Surrogate-model predictions

{"compound": "InGaZnO4", "space_group": "P2/m", "system": "Zn on Ga's site next to a vacancy of Zn, an ordered alloy", "method": "ML-hybrid DFT (HSE06)", "binding energy (positive if they attract) (between neutral defects) [eV]": 1.27}
{"compound": "β-Ga2O3", "space_group": "C2/m", "system": "Ag on Ga's site next to interstitial Cl", "method": "ML-hybrid DFT (HSE06)", "binding energy (positive if they attract) (Fermi level at mid-gap) [eV]": 1.53}
{"compound": "4H-silicon carbide", "system": "Fᵢ-Nᵢ associate", "method": "surrogate hybrid DFT (HSE06)", "binding energy (positive if they attract) (F_i(-1) + N_i(-1) → F_i–N_i(-2)) [eV]": 0.45}
{"compound": "monoclinic HfO2", "space_group": "P21/c", "system": "Si on O's site next to interstitial N", "method": "estimated hybrid DFT (HSE06)", "remark": "shallow levels aren't counted", "transition level above valence band (+5/+3) [eV]": 1.8}
{"compound": "corundum alumina", "system": "interstitial Mo diffusion, charge state +1", "method": "ML-DFT (r2SCAN)", "migration barrier [eV]": 2.92}
{"compound": "alpha-quartz silica", "space_group": "#154", "system": "Ca_Si-Y_Si associate", "method": "estimated hybrid DFT (HSE06)", "binding energy (positive if they attract) (Ca_Si(0) + Y_Si(-1) → Ca_Si–Y_Si(-1)) [eV]": 1.84}
{"compound": "orthorhombic Si₂N₂O (disilicon dinitride oxide)", "space_group": "#36", "system": "Be_Si-Ga_Si associate", "method": "ML-hybrid DFT (HSE06)", "binding energy (positive if they attract) (Fermi level at the conduction band's bottom) [eV]": -1.48}
{"compound": "wurtzite aluminum nitride", "space_group": "#186", "system": "Ga_N-Zr_Al associate", "method": "surrogate hybrid DFT (HSE06)", "remark": "shallow levels aren't counted", "transition level above valence band (0/-1) [eV]": 3.81}
{"compound": "diamond-cubic carbon", "system": "C-vacancy-assisted migration of C-site Ca, charge state +2", "method": "ML-estimated DFT (r2SCAN)", "migration barrier [eV]": 8.08}
{"compound": "monoclinic zirconia", "system": "Ga_Zr-Beᵢ associate", "method": "ML-estimated hybrid DFT (HSE06)", "binding energy (positive if they attract) (between neutral defects) [eV]": 4.07}
{"compound": "monoclinic ordered Hf₀.₅Zr₀.₅O₂", "space_group": "#7", "system": "Al_Zr-Be_Hf associate, chemically ordered alloy", "method": "estimated hybrid DFT (HSE06)", "binding energy (positive if they attract) (Al_Zr(0) + Be_Hf(+1) → Al_Zr–Be_Hf(+1)) [eV]": 1.24}
{"compound": "beta-silicon nitride", "system": "Sr_Si-V_Si associate", "method": "ML-hybrid DFT (HSE06)", "binding energy (positive if they attract) (Fermi level at mid-gap) [eV]": 0.68}
{"compound": "cubic indium oxide", "system": "Hf_In-V_In associate", "method": "surrogate hybrid DFT (HSE06)", "remark": "shallow levels aren't counted", "transition level above valence band (+2/+1) [eV]": 0.49}
{"compound": "zincblende indium phosphide", "system": "interstitial He diffusion, charge state +2", "method": "surrogate DFT (r2SCAN)", "migration barrier [eV]": 1.04}